Estimates, from a fitted model

Columns: ML-estimated bulk modulus B [gigapascals]; ML-estimated modulus of rigidity [GPa]; ML-estimated T_m [kelvin]
Ce4Ti4NiAs15 is 99 55 1521
Al22Ru is 87 44 1018
PdZnO2 is 153 53 1576
Tb2CS is 114 74 2661
Na2ZnMgF6 is 70 39 1169
In0.6Ga0.4Te2Ag is 37.5 16 1012
Sr3Nb2WO11 is 107 57 1836
Ca3CdIrO6 is 132 47 1720
Ho2AlSb is 69 42 1836
Co0.25Cu0.75MoO4 is 97 35 1271
Sn5Te4S [R3m] is 36.6 18 938
BaMgGe4O10 is 98 45 1515
K3LaBr6 [Fm-3m] is 13.8 6.6 922
AsN is 49.9 45 882
IF [Cmc2_1] is 11.8 7.1 346
CrCO3 is 125 76 1462
SrCu2 [Fd-3m] is 52 21 971
Ti3Si0.57Ge0.43C2 [P63/mmc] is 173 130 2458
GdO6Sb0.25Sr2V0.75 [Fm-3m] is 115 53 2048
P2C3 is 30.0 25 852
Mn0.08Zn0.92Se is 64 26 1570
AlPSe3 is 29.7 16 897
Mg(GaH4)2 is 11.8 7.6 329
BePb2Cu2O7 is 130 42 1281
F [P6_3/mmc] is 3.87 3.5 76.5
TbH3 is 85 53 1385
Nb2Te9 is 41.4 20 1171
MgNb2C [P63/mmc] is 150 90 2108
SeO is 18.6 11 496
Mg2.99Y0.01Sb1.61Bi0.39 is 41.6 15 1220
RhCoNi [Fm-3m] is 210 90 1584
NaIn0.95Dy0.05Si2O6 is 107 58 1799